Surrogate-model predictions

Compound, Case, Method, Remark, -1/-2 thermodynamic level below the CBM [eV]
polar orthorhombic HfO2, nearest-neighbor pair of W on the Hf site and a W atom occupying a Hf site, ML-predicted HSE06, shallow levels aren't counted, 1.26